ML estimates for materials that may not exist

| Crystal | Space group | System | Theory | Surface energy σ [J m-2] |
|---|---|---|---|---|
| Bi2ZnMnS5(0001) | R-3, rhombohedral | - | ML-r2SCAN+rVV10 | 0.32 |
| PdTa2Si2(110) | P4/mbm, tetragonal | - | ML-r2SCAN | 2.11 |
| Pt3Co3V2(120) | Pmmm, orthorhombic | - | ML-r2SCAN | 2.33 |
| NbMgSmCaS6(10-2) | P-1, triclinic | - | ML-r2SCAN | 0.54 |
| Cu2Rh5Cr(301) | I4/mmm, tetragonal | - | ML-r2SCAN | 2.12 |
| Cd3Te2Se(10-10) | P3m1, trigonal | - | ML-r2SCAN | 0.27 |
| Cu5Tl6Po10(010) | C2/m, monoclinic | - | ML-r2SCAN | 0.20 |
| MoWO6(001) | P2_1/c, monoclinic | - | ML-r2SCAN+U | 0.41 |
| La4BiSbTe2 | P2/m | (011) surface | ML-r2SCAN+rVV10 | 0.93 |
| La5SbTe4(001) | I4/m, tetragonal | - | ML-r2SCAN+rVV10 | 0.61 |
| Y8H16SeS3(001) | P2_12_12_1, orthorhombic | - | ML-r2SCAN+rVV10 | 0.96 |
| Tl3Ho5(10-10) | P6_3/mcm, hexagonal | - | ML-r2SCAN | 1.10 |